Output of a DFT surrogate.

Crystal; Space group; Case; Theory; Result
HgPb₂O₂F₂; #12; -; ML-r2SCAN+rVV10 shifted to the HSE06 gap; Abbe's number 17.5
BaLaPrCdO5; P21/m; -; ML-r2SCAN+U shifted to the HSE06 gap; optical absorption coefficient for vertical transitions at a wavelength of 589 nm 0.0 per μm
BeTiN2; P3m1; -; ML-DFT-r2SCAN; estimated lowest direct bandgap 2.12 eV
Al₃LaBaSe₅; #194; temperature: 300 K; ML-r2SCAN+rVV10; thermal diffusivity due to phonons 1.97 mm²/s
FeLi2Al2; Imma; -; ML-DFT-r2SCAN; energy of the lowest non-ferromagnetic order relative to the ferromagnetic state -72 meV per magnetic atom
ruthenium diantimonide (RuSb₂); #58; -; ML-r2SCAN shifted to the HSE06 gap; n at 589 nm 4.72
CoFeLa₂IClO₄; #107; -; ML-r2SCAN+rVV10; E 90 GPa
Ba(OH)2·3H2O; Pnma; -; ML-r2SCAN+rVV10; elastic stiffness constant C66 15.9 GPa
Pd₇Zn₆PbF₄₂; #1; -; ML-DFT-r2SCAN; B/G 1.86
SnAg₂SiTe₄; #42; -; ML-r2SCAN+rVV10 shifted to the HSE06 gap; direct absorption edge (α = 10 μm⁻¹) 1.51 eV
InTiPt₂; #225; -; ML-DFT-r2SCAN; E 61 GPa
PtPdGa₃Nb₄Gd₃O₂₄; #15; -; ML-DFT-HSE06; estimated lowest direct bandgap 1.87 eV
VLaC₂; #38; -; ML-DFT-r2SCAN; reflectance at 550 nm 43.5 %
Sc3Pt5; Ibam; -; ML-DFT-r2SCAN; E_coh with spin-orbit coupling 5.93 eV per atom
Zn₃PdBa₂Ge₄; #62; -; ML-DFT-r2SCAN; imaginary part of the dielectric function at 633 nm 16.2
Co₄Sc₁₂CaGe; #115; -; ML-DFT-r2SCAN; estimated band-gap energy (incl. SOC) 0.00 eV